These calculated values have been blurred a little, so none is exact.

Approximate r2SCAN+rVV10 interfacial work of separation for Pm-3m PbTiO3(110) on Cm ScAl3N4(010) [wurtzite (11-20)]: 2.0 J m⁻².
Note that the approximate r2SCAN+rVV10 interfacial work of separation for P4/mmm Sr2Nb5O9(001) on Fm-3m LaBi(100) is about 0.66 J m⁻².
This section concerns Sc(0001) on TiSi-ended Ti5Si3(0001) (Mn5Si3 structure), whose interfacial work of separation in approximate r2SCAN+rVV10 is 3.5 J m⁻².
In approximate r2SCAN+rVV10, the interfacial work of separation associated with a film of CdTe(110) on CeO2(110) is about 0.2 J m⁻².
Result for P6/mmm SrPd5(0001) on Fm-3m HoS(100), approximate r2SCAN+rVV10 level, interfacial work of separation: 3.1 J m⁻².
Q: What is the approximate r2SCAN+rVV10 interfacial work of separation for Ag(111) in contact with Ti2N(110) (anti-rutile type)? A: about 2.40 J m⁻².
The approximate r2SCAN+rVV10 value of the interfacial work of separation for NiAl(110) in contact with TiSi-terminated Ti5Si3(10−11) (Mn5Si3 type) is 3.6 J m⁻².
